Surrogate-model predictions for materials that may not exist (not calculations).

- triclinic Ca2Cd2Sb3 (P-1), at 300 K: ML-r2SCAN+rVV10 κL (isotopically pure) 1.2 W m-1 K-1